Machine-learning estimates (not simulated directly):

Rh3Te2 on Ge(111) | ML-r²SCAN with HSE06 band edges (remark: this method failed a lab check) | n-type Schottky barrier height: 0.67 eV
Si12Te88 glass | an ML model of a learned potential | density ρ: 5.29 g/cm³
Pr2Ti2O7 [Fddd] | ML-r2SCAN | hole effective mass mp*: 2.67 mₑ
Sc3In2Ge [P-3m1] | ML-r2SCAN | modulus of rigidity (G): 29.8 GPa
trigonal CsScTe2O8 (10-10) surface [No. 164], from the bulk band edges | ML-HSE06 | ionization energy: 9.37 eV
monoclinic Fe4GaAl3 (0 0 1) surface [No. 6] | ML-r2SCAN | surface energy σ: 1.66 J m⁻²
Mg2Ta3O8 [Pmn21] | ML-r²SCANh | static dielectric constant ε0: 17.7
cubic Ca3B7O13Cl [No. 219] | ML-r2SCAN (remark: without LO-TO splitting) | top zone-centre optical mode: 1289 cm⁻¹
monoclinic Tl3CeBi2S6 (6 0 1) surface [No. 12], from the bulk band edges | ML-HSE06 | ionization energy: 4.58 eV
bilayer HfNbS4 | ML-r²SCAN+rVV10 (remark: this method failed a lab check) | interfacial work of separation: 0.325 J m⁻²
rhombohedral Mn2Nb4V3O3 [No. 166] | ML-r2SCAN | bulk modulus K: 182 GPa
Ni host with Mg solute at T = 700 K | ML-r2SCAN | intergranular segregation free energy: -0.56 eV
KF(100) (Fm-3m) on a RbNdO2(10-14) (R-3m) substrate | ML-r²SCAN+rVV10 with HSE06 band edges (remark: 4f levels left out) | VBO (KF − RbNdO2): -3.59 eV
PbZrxGe1−xO3 (x = 0.25)/Ba0.5Sr0.5Zr0.25Hf0.75O3 interface on a (001) AgTaO3 substrate | an ML model of a dielectric-dependent hybrid+SOC (remark: this method failed a lab check) | CBO (Ba0.5Sr0.5Zr0.25Hf0.75O3 − PbZr0.25Ge0.75O3): 1.58 eV
tetragonal Li2MgGeTe4 [No. 121], Sb_Ge | ML-r²SCAN+rVV10 with HSE06 band edges (remark: further charges may be stable) | trap level Et − Ev (1+/0): 0.88 eV
rhombohedral Sr6YGa(BO3)6 [No. 148] | ML-r2SCAN | static dielectric constant ε0: 10.6
CaLaON [P4/mmm] | ML-HSE06 | high-frequency dielectric constant: 5.60
CoGe2(110) (Cmce) on a SnSe(100) (Pnma) substrate | ML-r²SCAN+rVV10 with HSE06 band edges (remark: this method failed a lab check) | n-type Schottky barrier height: 0.37 eV
orthorhombic Sm3InS6 [No. 36] | ML-r2SCAN | κL (avg., isotopically pure, 300 K, r2SCAN-BTE): 2.89 W m⁻¹ K⁻¹
tetragonal Fe2Au5As3 [No. 139] | ML-HSE06 | estimated energy band gap: 0.00 eV
K2SCl8 [C2/m] | ML-r²SCAN+rVV10 | hole effective mass mp*: 2.87 mₑ
triclinic SrGe3Te2Pb2S4 [No. 2] | ML-r2SCAN | high-frequency dielectric constant: 11.4
Co3Ni3CuSi14 [R3] | ML-r2SCAN | formation energy per atom: -0.32 eV atom⁻¹
W host with Nb solute at T = 450 K | ML-r2SCAN | intergranular segregation free energy: -0.37 eV